Values estimated by a neural network for materials that may not exist.

Ru(10-11)–α-In2Se3 monolayer (octahedral In down) interface by ML-r2SCAN+rVV10 => work per unit area to rigidly separate the interface 3.69 J/m²
Ti2VSi2Pt9 (space group R-3m, no. 166) by ML-r2SCAN => plasma energy 2.83 eV
Fm-3m RbI(110)/P4/nmm SrTiN2(001) stack, lattice match 2 by ML-r2SCAN+rVV10 with HSE06 band edges => band offset VBM(RbI) − VBM(SrTiN2) -2.66 eV
BiAlO3 (space group Pnma, no. 62), (031)-oriented surface by ML-r2SCAN => surface formation energy 0.91 J/m²
I4_1md NbAs(101) deposited on Fm-3m NaCl(100) by ML-r2SCAN+rVV10 with HSE06 band edges (remark: this method failed a lab check) => Φ_Bn 2.07 eV
Ag9PbAl2 (space group P4/mmm, no. 123) by ML-r2SCAN => plasma energy 6.83 eV
TlYTe2 (space group R-3m, no. 166), (0001)-oriented surface, from the bulk band edges by ML-r2SCAN+rVV10 => VBM depth below vacuum 3.34 eV
MgMnO2 (space group I-42d) by ML-r2SCAN+U => E_form -2.44 eV/atom
Sr2AlTeAsRh (space group P-4) by ML-r2SCAN+rVV10 => predicted band gap E_g 0.00 eV
Na2CuCdF6 (space group P4/mmm, no. 123) by ML-r2SCAN => CBM effective mass 2.32 m_e
Zr4BN3 (space group C2/m), (101) surface by ML-r2SCAN => work function φ 2.71 eV
Mn2Pd3Sb (space group P4/nmm, no. 129) by ML-r2SCAN => E_form -0.46 eV/atom
Ag(100)–WSi2N4 monolayer interface by ML-r2SCAN+rVV10 with HSE06 band edges (remark: this method failed a lab check) => Φ_Bn 0.61 eV
GeCN (space group P6mm, no. 183) by ML-r2SCAN and r2SCAN+rVV10 => total (electronic + ionic) dielectric constant 6.8
amorphous gallium-antimony-sulfur (5 at.% Ga, 7 at.% Sb and 88 at.% S) by an ML model of a learned potential => ρ 2.46 g/cm³
Si0.84375Ge0.15625/Si0.96875Ge0.03125 on Si0.53125Ge0.46875(001) by ML-HSE06 + SOC (remark: this method failed a lab check) => band offset VBM(Si0.84375Ge0.15625) − VBM(Si0.96875Ge0.03125) 0.06 eV
LuMo2O6N (space group Cmc2_1, no. 36) by ML-r2SCAN => G 41.1 GPa
CaGd2O4 (space group Cmcm, no. 63) by ML-DD-r2SCANH with spin-orbit coupling => predicted band gap E_g 5.51 eV
C13H10BrN3O3 (space group P-1, no. 2), phosphorus-for-carbon substitution (P_C) by ML-r2SCAN with HSE06 band edges (remark: further charges may be stable) => (1+/0) CTL above the VBM 1.14 eV
IrCr–a-ZrO2 interface by ML-r2SCAN (remark: a learned potential made the glass) => unrelaxed W_ad 2.83 J/m²
aluminum (Al) (space group I4_1/amd, no. 141), isolated Nb impurity by ML-r2SCAN => dissolution energy from the elemental solute -1.10 eV
LaAl0.75Y0.25O3/KNbO3 heterostructure (substrate: KTaO3(001)) by an ML model of a dielectric-dependent hybrid + SOC (remark: this method failed a lab check) => band offset CBM(KNbO3) − CBM(LaAl0.75Y0.25O3) -3.26 eV
Mg27NpPtO31 (space group P3m1, no. 156) by ML-r2SCAN, quasi-harmonic to first order => r2SCAN-calculated average linear thermal expansivity at T = 300 K 9.1 ppm/°C
LaNi9Sc2 (space group P4/mbm, no. 127) by ML-r2SCAN => plasma energy 2.79 eV
Cs2RbY2TmO6 (space group Pmn21) by ML-r2SCAN and r2SCAN+rVV10 => total (electronic + ionic) dielectric constant 14.5
silver aluminum telluride (AgAlTe2) (space group I-42d, no. 122), aluminum-on-tellurium antisite defect (Al_Te) by ML-r2SCAN with HSE06 band edges (remark: further charges may be stable) => (0/1-) CTL above the VBM 1.03 eV
Cs3SnF7 (space group P4/mbm, no. 127) by ML-HSE06 => predicted band gap E_g 6.34 eV
Fm-3m Ir2P(110) deposited on C2/m ZnV2O6(201) by ML-r2SCAN+rVV10 with HSE06 band edges (remark: this method failed a lab check) => Φ_Bn 0.70 eV
BaNi3V2O8(OH)2 (space group R-3m, no. 166), (01-12)-oriented surface by ML-r2SCAN+U => surface formation energy 0.82 J/m²
In4Cu4Bi15Sb11Au2 (space group P4mm, no. 99) by ML-r2SCAN+rVV10 => predicted band gap E_g 0.00 eV
LaIr4Si2 (space group P42/mnm), (100) surface by ML-LDA => work function φ 3.30 eV
ThMg4N4 (space group P4/n, no. 85) by ML-HSE06 => predicted band gap E_g 2.61 eV